Learned estimates of DFT results for possibly hypothetical materials

Calculations on monoclinic NdAc₃N₈ (P2₁/c) with ML-r2SCAN meta-GGA yield a bulk modulus of 104 GPa.
With ML-r²SCAN with HSE06 band edges, we obtain for interstitial oxygen in tetragonal SnBa₂O₄ (I4/mmm) (remark: further charges may be stable) a (+/0) CTL above the VBM of 0.8 eV.
With ML-r2SCAN meta-GGA, we obtain for a single antimony impurity atom in alpha-Cr an enthalpy of solution from the pure element of 1.2 eV.
Calculations on triclinic Cu₅NbTiK₂Se₈ (P1̄) with ML-r²SCAN+rVV10 yield an electron band mass of 3 m_e.
Calculations on Ge on Cd's site in MgCd3S4 (P-43m) (in the growth that favours it most) with ML-r²SCAN+rVV10 with HSE06 band edges (remark: further charges may be stable) yield a defect formation energy at mid-gap of 0.7 eV.
Calculations on Mn2FeI6 (C2/m) with ML-r²SCAN+U+rVV10 yield an electron band mass of 2.3 m_e.
Calculations on rhombohedral Fe₄Zn₃MnAs₈ (R3̄) with ML-r2SCAN meta-GGA yield an estimated energy gap of 0.0 eV.
Calculations on monoclinic Cu₃SiBi₂PO₉ (Cc) with ML-r2SCAN meta-GGA yield a rigidity modulus of 31 GPa.